Estimated by a model fitted to DFT

cubic diamond (C), As_C-Cl_C complex
functional: surrogate HSE06
remark: shallow levels aren't counted
CBM-referenced depth of ε(+2/+1): 3.4 eV

2H-MoS2 (P63/mmc), Si at a site normally held by S as a nearest neighbour of an interstitial C atom
functional: estimated HSE06
pair binding energy (Si_S(-1) + C_i(+1) → Si_S–C_i(0)): 2.6 eV

orthorhombic YF3, S_i^-2
functional: ML-predicted r2SCAN
migration enthalpy: 1.12 eV

zinc-blende GaAs, complex of interstitial Ni and Mg occupying one Ga site at nearest-neighbour separation
functional: ML-predicted HSE06
binding energy, neutral complex from neutral partners: 0.77 eV

quartz (SiO2) (P3221), Fe at a site normally held by Si as a nearest neighbour of C substituting for O
functional: surrogate HSE06
association energy for C_O(-1) + Fe_Si(-1) → C_O–Fe_Si(-2): -0.62 eV

wurtzite ZnO, one Te atom in place of a host O atom and the H interstitial on neighbouring sites
functional: estimated HSE06
complex binding energy with E_F at the valence band's top: -0.55 eV

rhombohedral LaAlO3, nearest-neighbour configuration of the Ti-on-La substitution and the Ni interstitial
functional: surrogate HSE06
remark: shallow levels aren't counted
energy of the +4/+3 transition below the conduction band bottom: 4.53 eV

GaSb, Hf in interstitial configuration carrying total charge +2, zinc-blende
functional: estimated r2SCAN
energy barrier for diffusion (excluding formation): 1.41 eV

rutile GeO2, first-neighbour pair formed by K on the Ge sublattice and Si occupying one Ge site
functional: ML-estimated HSE06
binding energy (positive if they attract) (between neutral defects): 0.69 eV

wurtzite AlN, complex of silicon on the aluminum site and a tellurium atom occupying a nitrogen site
functional: ML-HSE06
remark: shallow levels aren't counted
transition level above valence band (+2/+1): 4.25 eV

HfSiO4 (I41/amd), Ta on Si's site next to a vacancy of Hf
functional: estimated HSE06
energy gain upon Ta_Si(+1) + v_Hf(0) → Ta_Si–v_Hf(+1): 1.15 eV

germanium, interstitial Li next to interstitial Li
functional: ML-estimated HSE06
equilibrium binding energy at the valence band's top: -0.24 eV

α-Al2O3, Ta_Al-Co_i complex
functional: estimated HSE06
pair binding energy at total charge +1: 1.01 eV

diamond cubic Si, single Na interstitial directly beside Se on the Si sublattice
functional: ML-predicted HSE06
binding energy (positive if they attract) (Se_Si(0) + Na_i(+1) → Se_Si–Na_i(+1)): 0.48 eV

hexagonal La2O3, C on La's site next to a vacancy of O
functional: ML-estimated HSE06
binding energy with pair and constituents neutral: 1.9 eV

cubic BN, C-on-B substitution in the first coordination shell of Cu substituting for B
functional: ML-estimated HSE06
binding energy for all-neutral constituents: 5.32 eV

4H-SiC, substitutional Al on the Si sublattice next to an extra, interstitial F atom
functional: ML-estimated HSE06
binding energy for all-neutral constituents: 2.75 eV

Cu2O (Pn-3m), Ru migration by the interstitial mechanism, cuprite, charge +2
functional: ML-predicted HSE06
rate-limiting migration barrier: 1.38 eV

Hf0.5Zr0.5O2 in hafnia's polar orthorhombic form, with Hf and Zr in alternate (001) planes, single Sr atom replacing Zr as a nearest neighbour of La occupying one Hf site
functional: surrogate HSE06
binding energy (attraction positive) for La_Hf(0) + Sr_Zr(+1) → La_Hf–Sr_Zr(+1): 0.34 eV

wurtzite GaN (P63mc), Al_Ga-Hf_Ga complex
functional: surrogate HSE06
charge-neutral pair binding energy: 0.02 eV

polar orthorhombic HfO2, Y replacing a Hf atom beside P at an O site
functional: ML-estimated HSE06
remark: shallow levels aren't counted
+4/+2 ionization level above the VBM: 2.19 eV

zinc-blende InP, germanium on the indium site paired with substitutional titanium on the indium sublattice
functional: ML-HSE06
charge-conserving binding energy for Ge_In(+1) + Ti_In(+1) → Ge_In–Ti_In(+2): -0.29 eV

beta-Si3N4, complex of Te substituting for N and an interstitial Li atom at nearest-neighbour separation
functional: estimated HSE06
remark: shallow levels aren't counted
thermodynamic 0/-2 level above the valence band: 5.4 eV

SiGe, interstitial Fe atoms carrying total charge +3, ordered zinc-blende
functional: surrogate r2SCAN
migration enthalpy: 0.95 eV